Compound & Space group & Case & Functional & Remark & Result \\
\hline
InCrTeS$_{6}$ & P$\bar{3}$1c & T = 300 K & ML-r2SCAN+U & - & isotopically pure lattice thermal conductivity 4.7 W/(m K) \\
Ga(010) on Sn-ended Zr2SnC(0001) (211 MAX structure) & - & - & ML-r2SCAN+rVV10 & this method failed a lab check & work of separation W$_{sep}$ 1.86 J/m2 \\
In0.75Ga0.25P/AlAs0.375Sb0.625 on InP(001) & - & - & ML-HSE06 + SOC & this method failed a lab check & conduction band discontinuity ΔE$_{c}$ (positive if higher in AlAs$_{0.375}$Sb$_{0.625}$) 0.56 eV \\
aluminum (Al) & - & single titanium impurity atom & ML-r2SCAN & - & impurity solution energy relative to its pure element -1.15 eV \\
orthorhombic bismuth titanate & Aea2 & - & ML-r2SCAN+rVV10 & - & ΔH$_{f}$ -2.35 eV atom⁻¹ \\
ordered Hf$_{0.5}$Zr$_{0.5}$Cu$_{3}$O$_{5}$ & C2/c & - & ML-r2SCAN & - & static dielectric constant ε$_{0}$ 16.8 \\
CaWSn4 & Cm & - & ML-r2SCAN & - & ħω_p 2.88 eV \\
rhodium hydride (Rh$_{3}$H$_{2}$) & Cmcm & (130) surface plane & ML-RPBE & - & H adsorption energy (RPBE) -0.38 eV \\
Pb$_{0.5}$Sr$_{0.5}$SnO$_{3}$/SrSnO$_{3}$ heterojunction (substrate: PbSnO$_{3}$(001)) & - & - & an ML model of a dielectric-dependent hybrid + SOC & this method failed a lab check & valence band discontinuity ΔE$_{v}$ (positive if higher in Sr$_{0.5}$Pb$_{0.5}$SnO$_{3}$) 1.10 eV \\
lithium cadmium tin selenide (Li$_{2}$CdSnSe$_{4}$) & Pc & (010) surface plane & ML-RPBE & - & N adsorption energy (RPBE) 2.28 eV \\
amorphous Te57Ta34Sc9 oxide & - & - & an ML model of a learned potential & - & ρ 5.29 g/cc \\
CaZnIr$_{2}$W$_{2}$O$_{12}$ & P$\bar{3}$1c & - & ML-r2SCAN+U & without LO-TO splitting & ω$_{max}$(Γ) 794 1/cm \\
NbPtSi/Ga$_{2}$AsSb(110) metal-semiconductor junction & - & - & ML-r2SCAN & - & interface energy 1.04 J/m2 \\
lithium copper selenide (LiCuSe$_{2}$) & P2$_{1}$/c & - & ML-r2SCAN+rVV10 & - & average LTC at 300 K excluding isotope scattering, from r2SCAN Boltzmann transport calculations 1.64 W/(m K) \\
Co2Ge3 & P-3m1 & (0001) surface & ML-RPBE & - & H adsorption energy (RPBE) -0.06 eV \\
tantalum (Ta) & Im$\bar{3}$m & single rhodium impurity atom & ML-r2SCAN & - & impurity solution energy relative to its pure element -1.49 eV \\
h-BN monolayer/PtTe$_{2}$ interface & - & - & ML-r2SCAN+rVV10 with HSE06 band edges & this method failed a lab check & n-type SBH 3.18 eV \\
C$_{3}$H$_{8}$NaO$_{6}$P & P2$_{1}$/c & - & ML-r2SCAN & - & static dielectric constant ε$_{0}$ 4.37 \\
potassium chloride (KCl) & P6$_{3}$/mmc & (10$\bar{1}$2) surface plane & ML-r2SCAN & - & ionisation energy 5.98 eV \\
palladium technetium germanide (PdTc$_{4}$Ge$_{3}$) & I4/mcm & (001) surface plane & ML-r2SCAN & - & specific surface energy 1.54 J/m2 \\
a-As$_{33}$Sb$_{13}$Se$_{54}$ & - & - & an ML model of a learned potential & - & ρ 4.54 g/cc \\
Tm-Mg-In compound Tm$_{3}$Mg$_{4}$In & Immm & - & ML-r2SCAN & - & ΔH$_{f}$ -0.18 eV atom⁻¹ \\
Ir10Zn7Ga3 & Pmm2 & (103) surface & ML-r2SCAN & - & specific surface energy 1.99 J/m2 \\
Y-Rh-Pd-In compound YRhPdIn & P$\bar{4}$ & - & ML-r2SCAN & - & predicted band gap E$_{g}$ 0.00 eV \\
Ba$_{2}$TaZn$_{6}$P$_{3}$N$_{12}$ & Cm & - & ML-r2SCAN & - & ε$_{∞}$ (r2SCAN) 5.42 \\
Si0.15625Ge0.84375/Si0.84375Ge0.15625 on Si0.875Ge0.125(001) & - & - & ML-HSE06 + SOC & this method failed a lab check & conduction band discontinuity ΔE$_{c}$ (positive if higher in Si$_{0.84375}$Ge$_{0.15625}$) -0.29 eV \\
strontium silver fluoride (SrAg$_{2}$F$_{11}$) & P3 & - & ML-r2SCAN & without LO-TO splitting & ω$_{max}$(Γ) 641 1/cm \\
amorphous Ge14In7Se79 & - & - & ML-r2SCAN+rVV10 & a learned potential made the glass & tensile modulus 15.4 GPa \\
mercury gallium boride (HgGa$_{8}$B$_{14}$) & Amm2 & - & ML-r2SCAN & - & predicted band gap E$_{g}$ 0.00 eV \\
In$_{0.8125}$Al$_{0.1875}$As$_{0.5}$P$_{0.5}$/Ga$_{0.625}$In$_{0.375}$As heterojunction (substrate: InP(001)) & - & - & ML-HSE06 + SOC & this method failed a lab check & conduction band discontinuity ΔE$_{c}$ (positive if higher in In$_{0.375}$Ga$_{0.625}$As) -0.32 eV \\
TeS2 & I4 & - & ML-r2SCAN and r2SCAN+rVV10 & - & static dielectric constant ε$_{0}$ 13.2 \\
zinc mercury sulfide (ZnHg$_{2}$S$_{3}$) & P3m1 & - & ML-r2SCAN+rVV10 & - & bulk modulus B$_{0}$ 67 GPa \\